Within ML-HSE, Na4LiF5(100) surface (space group I4/m, #87) (from the bulk band edges) is found to have an ionization potential (IP) of 8.40 eV. Within ML-HSE06 + SOC, the interface of MgSTe (18.75% Te) with Al0.5Ga0.5As0.5625Sb0.4375 grown on InP(001) (remark: this method failed a lab check) is found to have a barrier height for electrons going from MgS0.8125Te0.1875 to Al0.5Ga0.5As0.5625Sb0.4375 of -0.06 eV. Zr3Pd4Sb4 (space group Pm, #6) was studied in ML-r²SCAN (remark: without LO-TO splitting), where its maximum zone-center phonon frequency (no LO-TO splitting) equals 214 cm-1. Within ML-DFT-LDA, Ba4SnBO3Sb(101) surface (space group P4/nmm, #129) is found to have a vacuum work function of 2.53 eV. the interface of InAlN (6.25% In) with AlGaN (25% Al) grown on AlN(0001) was studied in ML-HSE06 + SOC (remark: this method failed a lab check), where its barrier height for holes going from In0.0625Al0.9375N to Al0.25Ga0.75N equals -0.51 eV. Within ML-r²SCAN with HSE06 band edges, the point defect Ca_Ba in RbBa2AlSe4 (space group I-42m, #121) (remark: further charges may be stable) is found to have a (+/0) level relative to the valence band maximum of 0.22 eV. Lu2ZnInGe2P3Se3 (space group P6_3/m, #176) was studied in ML-r²SCAN, where its shear elastic modulus equals 25.2 GPa. Within ML-r²SCAN+U, Mn2ZnSi5TeO12(100) surface (space group P-1, #2) is found to have a specific surface energy of 0.62 J/m^2.